Estimates for ideal, clean interfaces

Fm-3m Co2FeSi(100) on I41/amd Mo2N(001) was studied in ML-predicted r²SCAN+rVV10, where its work of separation W$_{sep}$ equals 4.1 J m-2. Within ML-predicted r²SCAN+rVV10, the AuZn(100)/MgPd(110) interface is found to have a work of separation W$_{sep}$ of 2.4 J m-2. Within ML-predicted r²SCAN+rVV10, the LaTaO$_4$(001)/AlN(11$\bar{2}$0) interface is found to have a work of separation W$_{sep}$ of 1.5 J m-2. the NaLuS$_2$(10$\bar{1}$4)/Si(110) interface was studied in ML-predicted r²SCAN+rVV10, where its work of separation W$_{sep}$ equals 0.8 J m-2. Within ML-predicted r²SCAN+rVV10, the Be(0001)/V$_3$B$_4$(110) interface is found to have a work of separation W$_{sep}$ of 3.5 J m-2. the ScB$_{12}$(111)/ThIr$_5$(11$\bar{2}$1) interface was studied in ML-predicted r²SCAN+rVV10, where its work of separation W$_{sep}$ equals 5.1 J m-2. the Pd$_{20}$Te$_7$(11$\bar{2}$0)/MnGa(001) interface was studied in ML-predicted r²SCAN+rVV10, where its work of separation W$_{sep}$ equals 3.4 J m-2. Within ML-predicted r²SCAN+rVV10, Pm-3n V3Ge(100) on Fm-3m HoTe(100) is found to have a work of separation W$_{sep}$ of 1.8 J m-2. Within ML-predicted r²SCAN+rVV10, P21/c NdS2(010) on F-43m TiPtGe(100) is found to have a work of separation W$_{sep}$ of 1.8 J m-2. Within ML-predicted r²SCAN+rVV10, a Rh(111) coating on In$_2$O$_3$(11$\bar{2}$0) (corundum type) (remark: this method failed a lab check: a work of adhesion's change between two substrates) is found to have a work of separation W$_{sep}$ of 1.8 J m-2. Within ML-predicted r²SCAN+rVV10, the Nb$_2$GaC(0001)/AlNbO$_4$(001) interface (remark: this method failed a lab check: work of separation) is found to have a work of separation W$_{sep}$ of 2 J m-2. the PtTe(0001)/Au(111) interface was studied in ML-predicted r²SCAN+rVV10, where its work of separation W$_{sep}$ equals 1.1 J m-2.